Surrogate-model predictions

We ran ML-estimated r2SCAN+rVV10 on NiS(10-11) on an In(101) substrate and found that its work of separation is 1.36 J/m².
When AuSn4(110) on a ScAl3(100) substrate is calculated with ML-estimated r2SCAN+rVV10, the work of separation is 1.94 J/m².
We ran ML-estimated r2SCAN+rVV10 on rhombohedral Ga2O3(01-12) on a Rh2O3(100) substrate and found that its work of separation is 3.42 J/m².
We ran ML-estimated r2SCAN+rVV10 on SrNbO3(010) on a Ti2N(111) substrate and found that its work of separation is 3.2 J/m².
We ran ML-estimated r2SCAN+rVV10 on Pnma Ca2Ge(001) on I41/a CaWO4(001) and found that its work of separation is 0.94 J/m².
We ran ML-estimated r2SCAN+rVV10 on cubic CsPbBr3(100) on a Si(100) substrate and found that its work of separation is 0.9 J/m².
We ran ML-estimated r2SCAN+rVV10 on Pm-3m YPd3(111) on Cmcm ScSi(001) and found that its work of separation is 2.81 J/m².
When ZrSi2(001) on an Ir3Si4(100) substrate is calculated with ML-estimated r2SCAN+rVV10, the work of separation is 2.87 J/m².
We ran ML-estimated r2SCAN+rVV10 on Fm-3m PbTe(100) on P43212 ZnP2(001) and found that its work of separation is 0.42 J/m².
When CrN(100) on an AgLaOS(001) substrate is calculated with ML-estimated r2SCAN+rVV10, the work of separation is 1.34 J/m².
When Pm-3n Mo3Si(111) on P63/mmc Zr2N2S(0001) is calculated with ML-estimated r2SCAN+rVV10 (remark: this method failed a lab check: work of separation), the work of separation is 3.04 J/m².
When AgScSe2(10-12) on a CdAs2(100) substrate is calculated with ML-estimated r2SCAN+rVV10, the work of separation is 0.77 J/m².
We ran ML-estimated r2SCAN+rVV10 on Ta2N(11-2-1) on a Co2B(110) substrate and found that its work of separation is 4.49 J/m².
When I41/amd Sn(110) on Fddd SrN6(011) is calculated with ML-estimated r2SCAN+rVV10 (remark: this method failed a lab check: work of separation), the work of separation is 0.3 J/m².
When YAg(110) on a t-HfO2(001) substrate is calculated with ML-estimated r2SCAN+rVV10 (remark: this method failed a lab check: work of separation), the work of separation is 1.87 J/m².
When BaAg2(011) on an YPd3(111) substrate is calculated with ML-estimated r2SCAN+rVV10, the work of separation is 1.82 J/m².